Surrogate-model predictions

Pbam Y4C5(010) on F-43m TiPtSn(110) by ML-r2SCAN+rVV10 with HSE06 band edges (remark: this method failed a lab check) => electron barrier 0.71 eV
tetragonal MoO2 (100) on a cubic BeS (110) substrate by ML-r2SCAN+rVV10 with HSE06 band edges (remark: this method failed a lab check) => electron barrier 2.76 eV
cubic YH2 (111) on a hexagonal ZnS (10-10) [4H polytype] substrate by ML-r2SCAN+rVV10 with HSE06 band edges (remark: this method failed a lab check) => electron barrier 0.84 eV
hexagonal MnAs (10-11) on a cubic HfO2 (110) substrate by ML-r2SCAN+rVV10 with HSE06 band edges (remark: this method failed a lab check) => electron barrier 1.57 eV
hexagonal Ti (10-11) on an orthorhombic In4Te3 (010) substrate by ML-r2SCAN+rVV10 with HSE06 band edges (remark: this method failed a lab check) => electron barrier 0.18 eV
Im-3m Fe(110) on Pm-3m Ca3PN(100) by ML-r2SCAN+rVV10 with HSE06 band edges (remark: this method failed a lab check) => electron barrier 1.10 eV
hexagonal Cr2AlC (10-10) on a rhombohedral Al2O3 (0001) substrate by ML-r2SCAN+rVV10 with HSE06 band edges (remark: this method failed a lab check) => electron barrier 4.29 eV
tetragonal CuAl2 (110) on a hexagonal BN (0001) substrate by ML-r2SCAN+rVV10 with HSE06 band edges (remark: this method failed a lab check) => electron barrier 2.80 eV
C15 NdPt2 (110) on a pyroxene-type BiGaO3 (001) substrate by ML-r2SCAN+rVV10 with HSE06 band edges (remark: this method failed a lab check; 4f levels left out) => electron barrier 0.58 eV
P6/mmm TaB2(0001) on P63/mmc CaIn2P2(0001) by ML-r2SCAN+rVV10 with HSE06 band edges (remark: this method failed a lab check) => electron barrier 1.17 eV
Im-3m Nb(110) on Pa-3 RuTe2(100) by ML-r2SCAN+rVV10 with HSE06 band edges (remark: this method failed a lab check) => electron barrier -0.45 eV
Pm-3n Mo3Ga(110) on Pnma Sb2Se3(100) by ML-r2SCAN+rVV10 with HSE06 band edges (remark: this method failed a lab check) => electron barrier 0.63 eV
rutile RuO2 (101) on a cubic BaTe (100) substrate by ML-r2SCAN+rVV10 with HSE06 band edges (remark: this method failed a lab check) => electron barrier 1.31 eV
CsCl-type SmRh (111) on a cubic CaO (100) substrate by ML-r2SCAN+rVV10 with HSE06 band edges (remark: this method failed a lab check; 4f levels left out) => electron barrier 1.83 eV
hexagonal NiSb (10-11) on a wurtz-stannite Cu2MgSiS4 (110) substrate by ML-r2SCAN+rVV10 with HSE06 band edges (remark: this method failed a lab check) => electron barrier 1.83 eV
hexagonal PtSb (10-11) on a rock-salt MgO (100) substrate by ML-r2SCAN+rVV10 with HSE06 band edges (remark: this method failed a lab check) => electron barrier 3.98 eV
B27-TiB (001) on an orthorhombic CuSbS2 (001) substrate by ML-r2SCAN+rVV10 with HSE06 band edges (remark: this method failed a lab check) => electron barrier 0.62 eV
fcc Ag (110) on a tetragonal AgLaOS (102) substrate by ML-r2SCAN+rVV10 with HSE06 band edges (remark: this method failed a lab check) => electron barrier 1.01 eV
Pm-3n Nb3Pt(100) on F-43m GaN(100) by ML-r2SCAN+rVV10 with HSE06 band edges (remark: this method failed a lab check) => electron barrier 0.84 eV
Fm-3m Al(110) on Pnma Ca3AsN(100) by ML-r2SCAN+rVV10 with HSE06 band edges (remark: this method failed a lab check) => electron barrier 0.81 eV
tetragonal NbP (101) on a cubic CdTe (110) substrate by ML-r2SCAN+rVV10 with HSE06 band edges (remark: this method failed a lab check) => electron barrier 0.10 eV
orthorhombic Ru5Si3 (100) on a trigonal BaMg2Sb2 (0001) substrate by ML-r2SCAN+rVV10 with HSE06 band edges (remark: this method failed a lab check) => electron barrier 0.48 eV
orthorhombic BaAg2 (011) on a cubic ZnS (110) substrate by ML-r2SCAN+rVV10 with HSE06 band edges (remark: this method failed a lab check) => electron barrier 1.18 eV
hexagonal WB2 (0001) on a tetragonal Cu2ZnGeSe4 (001) substrate by ML-r2SCAN+rVV10 with HSE06 band edges (remark: this method failed a lab check) => electron barrier 0.28 eV
P63/mmc Ti3Al(0001) on Fm-3m Li2S(110), fit 2 by ML-r2SCAN+rVV10 with HSE06 band edges (remark: this method failed a lab check) => electron barrier 0.65 eV
cubic Ca (110) on a tetragonal MgSiAs2 (110) substrate by ML-r2SCAN+rVV10 with HSE06 band edges (remark: this method failed a lab check) => electron barrier 0.38 eV
cubic ScAl3 (100) on a hexagonal MoTe2 (0001) substrate by ML-r2SCAN+rVV10 with HSE06 band edges (remark: this method failed a lab check) => electron barrier 0.29 eV
cubic Nb3Sn (111) on a tetragonal Ga2AsP (100) [zincblende (110)] substrate by ML-r2SCAN+rVV10 with HSE06 band edges (remark: this method failed a lab check) => electron barrier 1.08 eV
Pm-3m ScPt(110) on F-43m CuBr(100) by ML-r2SCAN+rVV10 with HSE06 band edges (remark: this method failed a lab check) => electron barrier 1.02 eV
orthorhombic ScGe (001) on an orthorhombic Ca2Sn (001) substrate by ML-r2SCAN+rVV10 with HSE06 band edges (remark: this method failed a lab check) => electron barrier 0.45 eV
Fm-3m YSe(100) on Pnma LaGaO3(001) by ML-r2SCAN+rVV10 with HSE06 band edges (remark: this method failed a lab check) => electron barrier 1.15 eV
tetragonal TiAl3 (112) on a hexagonal AlN (0001)B substrate, fit 3 by ML-r2SCAN+rVV10 with HSE06 band edges (remark: this method failed a lab check) => electron barrier 1.95 eV